Surrogate-model predictions

CaCu5-type YCo₅(112̄1)/orthorhombic Pd₂B(010); surrogate r2SCAN+rVV10; interfacial work of separation: 3.59 J m⁻²
cubic FeNi₃(100)/tetragonal FePt(001); surrogate r2SCAN+rVV10; interfacial work of separation: 5.1 J m⁻²
P4/mmm FePt(100) on P63/mmc Pm(0001); surrogate r2SCAN+rVV10; interfacial work of separation: 4.32 J m⁻²
cubic ScPt₃(100)/tetragonal CdSnP₂(100); surrogate r2SCAN+rVV10 (remark: this method failed a lab check: work of separation); interfacial work of separation: 2.86 J m⁻²
rhombohedral Bi₄Se₃(0001)/tetragonal Zr₂Si(211); surrogate r2SCAN+rVV10; interfacial work of separation: 2.08 J m⁻²
P6/mmm ThIr5(11-21) on Pm-3m ErMg(111); surrogate r2SCAN+rVV10; interfacial work of separation: 4.28 J m⁻²
cubic NaF(100)/cubic BaS(100); surrogate r2SCAN+rVV10; interfacial work of separation: 0.39 J m⁻²
P63/mmc Os(10-11) on C2/c MgGeO3(110); surrogate r2SCAN+rVV10 (remark: this method failed a lab check: work of separation); interfacial work of separation: 1.39 J m⁻²
orthorhombic Pd₃S(001)/tetragonal CuInSe₂(101); surrogate r2SCAN+rVV10 (remark: this method failed a lab check: work of separation); interfacial work of separation: 1.57 J m⁻²
Rh(001)–Re-terminated ReB₂(0001) (rhenium diboride structure) interface; surrogate r2SCAN+rVV10 (remark: this method has passed no lab check, and failed one on pairs that react); interfacial work of separation: 6.05 J m⁻²
Ag(111)–CdF₂(110) (fluorite structure) interface; surrogate r2SCAN+rVV10 (remark: this method failed a lab check: a work of adhesion's change between two substrates); interfacial work of separation: 0.91 J m⁻²
orthorhombic Pd₃Te₂(110)/tetragonal Ca₄As₂O(101); surrogate r2SCAN+rVV10 (remark: this method failed a lab check: work of separation); interfacial work of separation: 1.28 J m⁻²